Neural-network predictions:

When tetragonal Fe4Sr2NaGe8 (#111) is calculated with ML-r2SCAN meta-GGA, the estimated band gap Eg is 0.00 eV.
We ran ML-r2SCAN meta-GGA on monoclinic Pt6Ag2Ti3Ta (#8) and found that its estimated band gap Eg is 0.00 eV.
We ran ML-r2SCAN+rVV10 on hexagonal Li2BaP2 (#194) and found that its estimated band gap Eg is 0.38 eV.
When hexagonal FeCa2N (#194) is calculated with ML-r2SCAN meta-GGA, the estimated band gap Eg is 0.00 eV.
We ran ML-DFT (PBEsol) on orthorhombic Ga2Ru3FeBiSc (#67) and found that its estimated band gap Eg is 0.00 eV.
We ran ML-r2SCAN+U on monoclinic Bi2Al2O9As2 (#11) and found that its estimated band gap Eg is 3.13 eV.
We ran ML-r2SCAN meta-GGA on cubic Co5Hf (#216) and found that its estimated band gap Eg is 0.00 eV.
We ran ML-r2SCAN meta-GGA on tetragonal Zr4GaN4 (#87) and found that its estimated band gap Eg is 0.00 eV.